We used a machine-learned model to estimate what the named method would give for every value below; these are not calculations or measurements. Some random noise has been added.

For a system consisting of a film of Cr (110) on CaF2 (111) with hydrogen at a dose of 5.9e14 cm^-2 at the interface (remark: not checked against measurements), the ML-estimated r²SCAN work of separation (relaxed, with the impurity staying on whichever surface gives the lower energy) is 0.20 J/m².
Applied to an extra chromium atom between lattice sites at the interface of Ge (001) with an overlayer of Hf (remark: an idealized interface), ML-estimated r²SCAN gives the segregation energy (minimum dopant energy over interface sites minus its energy within the semiconductor) as -2.94 eV.
For interstitial Mn next to interstitial Pd in diamond-cubic Ge (Fd-3m), the binding energy (positive if they attract) (between neutral defects) at the ML-estimated HSE06 level of theory is 1.3 eV.
With the ML-estimated HSE06 functional, the pairing energy (neutral pair from neutral constituents, energy released on pairing) for V(Zr)-Cr(Zr) in HfO4Zr (Pc, No. 7, an ordered alloy) works out to about 1.9 eV.
ML-estimated HSE06 puts the binding energy (positive if they attract) (between neutral defects) for the Co–Ba complex (Co_Zr–Ba_Zr) in monoclinic zirconium(IV) oxide at 0.33 eV.
The value we adopt for the ML-estimated r²SCAN segregation energy (minimum dopant energy over interface sites minus its energy within the semiconductor) of substitutional arsenic at an interface site in the YPt2/Si (110) stack (remark: an idealized interface) is about -0.5 eV.
When one germanium atom in place of a host Si atom at the interface that Si (110) forms with IrO2 (remark: an idealized interface) is treated with ML-estimated r²SCAN, the interfacial segregation energy (energy at the preferred interface site, taking the semiconductor interior as zero) is about -0.3 eV.
Going by ML-estimated HSE06, the binding energy (positive if they attract) (between neutral defects) for the In-Pt pair (In(Si)–Pt(Si)) in diamond cubic Si should be 0.3 eV.
